Surrogate-model predictions

According to ML-estimated HSE06, the Zn_Al–Zr_Al complex in AlN (aluminium nitride) has a pairing energy (Zn_Al (q = -1) + Zr_Al (q = 0) → (Zn_Al-Zr_Al) (q = -1), positive means attraction) of 0.18 eV.
According to estimated r2SCAN, Ag_i migration in GaN (gallium(III) nitride) (q=+1) has a migration barrier of 0.78 eV.
At the ML-HSE06 level, the C_F–Li_i complex in alpha-calcium difluoride (remark: shallow levels aren't counted) shows a transition level ε(+4/+2) measured down from the CBM of 5.74 eV.
At the ML-predicted HSE06 level, Fe_i migration in ZrO2 (zirconium oxide) (space group P42/nmc) (tetragonal, q=0) shows a migration barrier of 1.43 eV.